Q: What does ML-r2SCAN with HSE06's shift give for amorphous (La$_2$O$_3$)$_{0.67}$(Al$_2$O$_3$)$_{0.23}$(Y$_2$O$_3$)$_{0.1}$ (remark: a learned potential made the glass; this method failed a lab check)?
A: The estimated Tauc gap is 5.23 eV.

Task: estimate the ML-r2SCAN with HSE06's shift result for amorphous Ca$_{0.5}$Ti$_{0.28}$Zr$_{0.11}$Al$_{0.11}$O$_{0.708}$N$_{0.492}$ (remark: a learned potential made the glass; this method failed a lab check).
Answer: estimated Tauc gap 3.46 eV